Estimated by a model fitted to DFT

Compound; Method; Remark; Ideal work of separation [J/m²]
Ni₃Se₂ (10-11) (R32)/OsAl₂ (001) (I4/mmm) interface; surrogate r2SCAN+rVV10; this method failed a lab check: work of separation; 1.92
TaB₂ (10-12) (P6/mmm)/BaAg₂ (011) (Imma) interface; surrogate r2SCAN+rVV10; -; 2
I4/mmm TaNi2(001) on Pnma GeSe(100); surrogate r2SCAN+rVV10; this method failed a lab check: work of separation; 2.17
Bi₂OS₂ (001) (P4/nmm)/Te₂SO₇ (010) (Pmn2₁) interface; surrogate r2SCAN+rVV10; -; 0.16
Ni₃Sn₄ (20-1) (C2/m)/CuAu (110) (P4/mmm) interface; surrogate r2SCAN+rVV10; -; 2.23
AlTi₄N₃ (0001) (P6₃/mmc)/FePd (101) (P4/mmm) interface; surrogate r2SCAN+rVV10; -; 4.55
Cr₂AlC (0001) (P6₃/mmc)/CoAl (100) (Pm-3m) interface; surrogate r2SCAN+rVV10; -; 5.87
Co₂B (101) (I4/mcm)/VB (010) (Cmcm) interface; surrogate r2SCAN+rVV10; -; 4.97
HfRu (110) (Pm-3m)/MgCl₂ (0001) (P-3m1) interface; surrogate r2SCAN+rVV10; this method failed a lab check: work of separation; 0.27
interface between Sr (001) and Na₂O (110); surrogate r2SCAN+rVV10; this method failed a lab check: a work of adhesion's change between two substrates; 0.98
Cr₃C₂ (101) (Pnma)/AgCoO₂ (10-10) (P6₃/mmc) interface; surrogate r2SCAN+rVV10; this method failed a lab check: work of separation; 2.79
BaSiF₆ (11-20) (R-3m)/BaTiO₃ (11-20) (R3m) interface; surrogate r2SCAN+rVV10; -; 0.53
Cu (110) (Fm-3m)/W (100) (Pm-3n) interface; surrogate r2SCAN+rVV10; -; 4.48
Zr₂Se (100) (Pnnm)/HfH₂ (101) (I4/mmm) interface; surrogate r2SCAN+rVV10; -; 1.78
HfH₂ (112) (I4/mmm)/Ta₂Se₃ (10-1) (P2₁/m) interface; surrogate r2SCAN+rVV10; -; 1.3
Pmn21 Cu2ZnSiS4(010) on P-3m1 SrMg2As2(0001); surrogate r2SCAN+rVV10; -; 0.67
K₂S (111) (Fm-3m)/Na₂S (110) (Fm-3m) interface; surrogate r2SCAN+rVV10; -; 0.38
Ru (10-10) (P6₃/mmc)/TaSb₂ (001) (C2/m) interface; surrogate r2SCAN+rVV10; -; 4.49
Hf₂S (10-10) (P6₃/mmc)/As₂SO₆ (001) (P2₁2₁2) interface; surrogate r2SCAN+rVV10; this method failed a lab check: work of separation; 1.1
Pt (111) (Fm-3m)/NdSb (100) (Fm-3m) interface; surrogate r2SCAN+rVV10; -; 2.84
Cs₂HgO₂ (001) (I4/mmm)/PbCl₂ (100) (Pnma) interface; surrogate r2SCAN+rVV10; -; 0.2
MgAg (100) (Pm-3m)/MgF₂ (100) (P4₂/mnm) interface; surrogate r2SCAN+rVV10; this method failed a lab check: work of separation; 0.55
MoP₂ (111) (Cmc2₁)/Li₂S (110) (Fm-3m) interface; surrogate r2SCAN+rVV10; this method failed a lab check: work of separation; 0.62
R-3m PdCoO2(0001) on F-43m NdPdBi(110); surrogate r2SCAN+rVV10; this method failed a lab check: work of separation; 3.45